Rough figures, taken from calculations and perturbed at random

diamond cubic Si (#227), defect pair of a N substitutional and the H interstitial (N(Si)–H(i)) by approximate HSE06 hybrid DFT => binding energy Eb (positive means attraction) for EF at the CBM 1.9 eV
HfSiO4 (#141), defect pair of a Si antisite on the Hf site and a missing Hf atom (Si(Hf)–V(Hf)) by approximate HSE06 hybrid DFT (remark: the host may rearrange around Si_Hf–v_Hf(+2); the host may rearrange around v_Hf(+2)) => binding energy Eb (positive means attraction) for (Si(Hf)–V(Hf))²⁺ from Si(Hf)⁰ + V(Hf)²⁺ 1.78 eV
m-HfO2, defect pair of La at the Hf position and a missing O atom (La(Hf)–V(O)) by approximate HSE06 hybrid DFT => binding energy Eb (positive means attraction) for (La(Hf)–V(O))²⁺ from La(Hf)⁰ + V(O)²⁺ 0.6 eV
ZnGaInO4 (#10), defect pair of Mg at the Zn position and W at the In position (Mg(Zn)–W(In)), long-range-ordered alloy by approximate HSE06 hybrid DFT (remark: Mg_Zn–W_In(+3) may not be converged; W_In(+3) may not be converged) => binding energy Eb (positive means attraction) for EF at the VBM 0.14 eV
4H-SiC (P63mc), N on C's site next to interstitial H by approximate HSE06 hybrid DFT => binding energy Eb (positive means attraction) for (N(C)–H(i))²⁺ from N(C)¹⁺ + H(i)¹⁺ -0.6 eV
ordered Hf0.5Zr0.5O2 (#7), defect pair of C at the O position and Ti at the Hf position (C(O)–Ti(Hf)), long-range-ordered alloy by approximate HSE06 hybrid DFT => binding energy Eb (positive means attraction) for neutral pair from neutral constituents 1.49 eV
cubic Sc2O3 (Ia-3), Al on Sc's site next to Al on Sc's site by approximate HSE06 hybrid DFT => binding energy Eb (positive means attraction) for (Al(Sc)–Al(Sc))¹⁺ from Al(Sc)⁰ + Al(Sc)¹⁺ 0.07 eV
h-BN (#194), defect pair of Al at the B position and C at the B position (Al(B)–C(B)) by approximate HSE06 hybrid DFT => binding energy Eb (positive means attraction) for (Al(B)–C(B))¹⁺ from Al(B)⁰ + C(B)¹⁺ 0.57 eV
zinc blende Si0.5Ge0.5, defect pair of the O interstitial and the O interstitial (O(i)–O(i)), long-range-ordered alloy by approximate HSE06 hybrid DFT => binding energy Eb (positive means attraction) for EF at midgap 0.65 eV
α-Al2O3 (#167), defect pair of Ti at the Al position and Zn at the Al position (Ti(Al)–Zn(Al)) by approximate HSE06 hybrid DFT => binding energy Eb (positive means attraction) for (Ti(Al)–Zn(Al))⁰ from Ti(Al)¹⁺ + Zn(Al)¹⁻ 0.62 eV
wurtzite AlN (#186), defect pair of Zn at the Al position and Zn at the Al position (Zn(Al)–Zn(Al)) by approximate HSE06 hybrid DFT => binding energy Eb (positive means attraction) for (Zn(Al)–Zn(Al))¹⁻ from Zn(Al)¹⁻ + Zn(Al)⁰ 0.35 eV
Si2N2O (Cmc21), vacancy of O next to a vacancy of O by approximate HSE06 hybrid DFT => binding energy Eb (positive means attraction) for (V(O)–V(O))¹⁻ from V(O)¹⁻ + V(O)⁰ 1 eV
alpha-quartz SiO2 (#154), defect pair of C at the Si position and Zr at the Si position (C(Si)–Zr(Si)) by approximate HSE06 hybrid DFT => binding energy Eb (positive means attraction) for EF at the VBM 1.03 eV
monoclinic ZrO2, defect pair of Mg at the Zr position and Mg at the Zr position (Mg(Zr)–Mg(Zr)) by approximate HSE06 hybrid DFT (remark: the host may rearrange around Mg_Zr–Mg_Zr(0)) => binding energy Eb (positive means attraction) for (Mg(Zr)–Mg(Zr))⁰ from Mg(Zr)⁰ + Mg(Zr)⁰ 1.15 eV
hexagonal La2O3 (P-3m1), Zr on La's site next to a vacancy of O by approximate HSE06 hybrid DFT (remark: a level of v_O(-1) may be missing) => binding energy Eb (positive means attraction) for (Zr(La)–V(O))²⁻ from Zr(La)¹⁻ + V(O)¹⁻ 0.54 eV
monoclinic Ga2O3, defect pair of In at the Ga position and a missing Ga atom (In(Ga)–V(Ga)) by approximate HSE06 hybrid DFT (remark: In_Ga–v_Ga can rearrange into a lower defect; v_Ga can rearrange into a lower defect) => binding energy Eb (positive means attraction) for neutral pair from neutral constituents -0.3 eV
beta-Si3N4, defect pair of a missing N atom and the H interstitial (V(N)–H(i)) by approximate HSE06 hybrid DFT => binding energy Eb (positive means attraction) for (V(N)–H(i))²⁺ from V(N)¹⁺ + H(i)¹⁺ -0.15 eV
MgO (Fm-3m), N on O's site next to N on O's site by approximate HSE06 hybrid DFT => binding energy Eb (positive means attraction) for (N(O)–N(O))²⁺ from N(O)¹⁺ + N(O)¹⁺ 2.96 eV
zinc blende GaAs (#216), defect pair of Cu at the Ga position and a missing As atom (Cu(Ga)–V(As)) by approximate HSE06 hybrid DFT (remark: v_As can rearrange into a lower defect) => binding energy Eb (positive means attraction) for neutral pair from neutral constituents 1.53 eV
zinc blende GaP, gallium–phosphorus divacancy (V(Ga)–V(P)) by approximate HSE06 hybrid DFT (remark: the host may rearrange around v_Ga–v_P(-4); v_Ga can rearrange into a lower defect; v_P can rearrange into a lower defect) => binding energy Eb (positive means attraction) for (V(Ga)–V(P))⁴⁻ from V(Ga)³⁻ + V(P)¹⁻ 0.43 eV
Cu2O (Pn-3m), Mg on Cu's site next to N on O's site by approximate HSE06 hybrid DFT (remark: Mg_Cu–N_O(+1) has rearranged away from the named sites) => binding energy Eb (positive means attraction) for (Mg(Cu)–N(O))¹⁺ from Mg(Cu)¹⁺ + N(O)⁰ 0.87 eV
diamond (C), defect pair of a B substitutional and a Be substitutional (B(C)–Be(C)) by approximate HSE06 hybrid DFT => binding energy Eb (positive means attraction) for neutral pair from neutral constituents 2.07 eV
bixbyite In2O3 (Ia-3), C on O's site next to F on O's site by approximate HSE06 hybrid DFT (remark: C_O–F_O(+7) may not be converged; C_O(+6) may not be converged) => binding energy Eb (positive means attraction) for Fermi level at the host's own trapped hole's level -2.23 eV
wurtzite GaN, defect pair of the H interstitial and a N interstitial (H(i)–N(i)) by approximate HSE06 hybrid DFT => binding energy Eb (positive means attraction) for EF at the VBM -0.55 eV